According to ML-r²SCAN with HSE06 band edges, Al on Ge's site in SrGeTeO6 (P312) (remark: further charges may be stable) has a (1−/0) CTL above the VBM of 1.91 eV.
According to ML-HSE, amorphous Ge₃₈Sb₃₄Te₁₃Se₁₅ (remark: a learned potential made the glass) has a predicted E_g excluding tail states of 1.28 eV.